All results below come from a machine-learned surrogate that estimates what the named method would give; none is a calculation or measurement. Some random noise has been added.

[ML-r2SCAN] The interfacial work of separation for W(110) on ZrC(001) (rock salt structure) with C at 0.83 monolayer coverage trapped beneath the film (remark: not checked against measurements) is 3.63 J/m².
Checked the ML-r2SCAN relaxed work of separation (cost per unit area of detaching the film, with the impurity on the more favourable face) for Rh(111) in contact with KBr(001) (rock salt structure) across an interface containing 0.71 ML of C (remark: not checked against measurements) and got 0.2 J/m².
The relaxed adhesion energy (work per area to split the interface, minimized over which surface keeps the impurity) obtained with ML-r2SCAN for Pd(111) deposited over a sheet density of 1.3e15 S atoms per cm² on tetragonal zirconia-type HfO2(101) (remark: not checked against measurements) is 0.09 J/m2.
We consider Cu(111) on rock salt-type ZrC(001) with Cl at a coverage of 2/3 ML trapped beneath the film (remark: not checked against measurements), for which the ML-r2SCAN interfacial work of separation is about 1.6 J/m².
